Estimates, from a fitted model

# ML-estimated static dielectric constant ε_s; ML-estimated incompressibility [GPa]; ML-estimated energy gap [eV]; ML-estimated room-temperature thermal conductivity [W m⁻¹ K⁻¹]
YbTa₀.₂₅TiNb₀.₇₅O₆, 27.3 165 3.8 2.58
K3Bi2Br9, 13.1 13.8 2.6 0.331
calcium barium oxide (Ca₅BaO₆), 15.0 104 5.9 5.1
aluminum yttrium manganese oxide (Al₀.₀₈Y₀.₉₂MnO₃), 16.9 171 1.4 3.40
Na6B12WBr2O23, 6.4 54 4.4 2.37
NdSn6HSe9S5, 18.3 26.3 1.5 0.67
Ga₄As₂O₉, 9.3 69 4.0 2.96
SrZrGe₃Se₉, 14.5 31.0 1.7 0.56
FeCsGeO₄ [Ima2, orthorhombic], 8.5 45.0 3.1 2.57
Al4Sm0.1Bi1.9O9 [Pbam], 12.9 119 3.3 4.73
Mo₀.₀₁W₁.₉₉Cr₂N₂O₁₇, 8.5 26.8 2.6 2.14
copper barium oxide (CuBaO₂), 14.4 85 1.4 2.77
Cs2FeO4, 8.3 24.8 2.0 1.20
barium zinc titanium oxide (Ba₂ZnTi₂O₇), 23.3 103 4.0 1.47
strontium lanthanum niobium oxide (Sr₂LaNbO₆), 32.7 125 4.0 1.70
calcium tantalum oxide (Ca₅Ta₄O₁₅), 36.4 141 4.5 1.84
palladium chloride (PdCl₄) [Fdd2, orthorhombic], 5.1 16.3 1.4 2.98
Zn0.33Mg0.67O, 12.6 158 5.4 7.0
Ba₁.₉₂Nd₀.₀₄Ce₀.₀₄MgSi₁.₂Ge₀.₈O₇, 8.9 91 5.7 1.94
vanadium holmium oxide (VHo₃O₇), 18.8 143 2.6 1.38
magnesium manganese telluride (Mg₃MnTe₄), 8.0 37.0 2.9 2.95
TbGaO3, 16.4 188 5.0 5.7
Ca₃TeO₆, 12.7 130 4.2 3.40
KAs₄S₀.₅O₅.₅Cl, 9.5 22.4 3.6 1.77